{"compound": "Cr1 Li2 N3 Sr1", "space_group": "Pbca, #61", "method": "ML-r2SCAN", "remark": "without LO-TO splitting", "highest zone-center phonon [cm⁻¹]": 904}